ML-r2SCAN predicts that Au2V5Mo4 (P-1) has a reflectance dip wavelength of 435 nm.

ML-r2SCAN gives Th2AgZn3 (Pmm2) a reflectance dip wavelength of 599 nm.

ML-r2SCAN gives Mg5Ag4Pt (P4/mmm) a reflectance dip wavelength of 617 nm.

ML-r²SCAN+rVV10 predicts that GaAg6Te12Ru2Pb3 (Pmmm) has a reflectance dip wavelength of 500 nm.

ML-r2SCAN predicts that YTa6InCu6Ru8 (F-43m) has a reflectance dip wavelength of 532 nm.

ML-r2SCAN gives Ca3YGa4 (P4/mmm) a reflectance dip wavelength of 593 nm.

ML-r²SCAN+rVV10 predicts that SrZnNiSi (R3m) has a reflectance dip wavelength of 441 nm.

ML-r2SCAN gives Y4Ag2InAl (R-3m) a reflectance dip wavelength of 439 nm.

ML-r2SCAN predicts that LuCoPdIn (Pmmm) has a reflectance dip wavelength of 506 nm.

ML-r2SCAN predicts that Tb2Cu4As5 (I4/mmm) has a reflectance dip wavelength of 468 nm.

ML-r2SCAN gives Mn2Co3Sn4 (P42/m) a reflectance dip wavelength of 469 nm.

ML-r²SCAN+rVV10 predicts that BaAg (I4/m) has a reflectance dip wavelength of 466 nm.

ML-r2SCAN predicts that Ca3Ga5 (Cmcm) has a reflectance dip wavelength of 537 nm.

ML-r2SCAN predicts that Mn5AuNi4 (P4/mmm) has a reflectance dip wavelength of 468 nm.

ML-r2SCAN gives YGeGa (P-6m2) a reflectance dip wavelength of 429 nm.

ML-r2SCAN gives LaRh3PtB (P6/mmm) a reflectance dip wavelength of 558 nm.

ML-r2SCAN predicts that LaZr2Ru3 (R3m) has a reflectance dip wavelength of 473 nm.

ML-r2SCAN gives YMg2GaSi2 (Pmc21) a reflectance dip wavelength of 538 nm.

ML-r2SCAN predicts that Ba3YTc2O9 (P63/mmc) has a reflectance dip wavelength of 556 nm.

ML-r2SCAN gives YPd12C4 (Im-3) a reflectance dip wavelength of 481 nm.

ML-r2SCAN predicts that Zn3Ga3Al (R-3) has a reflectance dip wavelength of 577 nm.

ML-r2SCAN predicts that SrCaMnGaAs (Pmm2) has a reflectance dip wavelength of 500 nm.

ML-r2SCAN predicts that CaAg4Sn2 (Cmmm) has a reflectance dip wavelength of 577 nm.

ML-r2SCAN predicts that YMg5Al2FeAg4 (P2/m) has a reflectance dip wavelength of 563 nm.

ML-r2SCAN gives Sc4Ru3Pt (Imm2) a reflectance dip wavelength of 439 nm.

ML-r2SCAN gives Sn16AsPd5Rh6 (P4/mmm) a reflectance dip wavelength of 565 nm.

ML-r2SCAN gives Sc4Rh5Cu (P4/mmm) a reflectance dip wavelength of 414 nm.

ML-r2SCAN gives ZrGa12 (I4/mmm) a reflectance dip wavelength of 543 nm.

ML-r2SCAN gives TiRu4In3 (I4/mmm) a reflectance dip wavelength of 621 nm.

ML-r2SCAN predicts that YZn4Ge2 (Cmc21) has a reflectance dip wavelength of 523 nm.

ML-r2SCAN predicts that Sc7In5AgRh4 (R-3m) has a reflectance dip wavelength of 536 nm.

ML-r2SCAN gives VOsAg2 (P4/nmm) a reflectance dip wavelength of 463 nm.